formula; symmetry; case; theory; remark; result
ordered Ga0.25Al0.75N; #31; iron atom occupying a gallium lattice site, in the growth that favours it most; ML-r²SCAN with HSE06 band edges; further charges may be stable; formation energy E_f of the defect with charge 0 for a Fermi level at the top of the valence band 1.35 eV
Pd8In2Ga; #123; -; ML-DFT (r2SCAN); -; smallest principal Drude plasma energy ħω_p 4.43 eV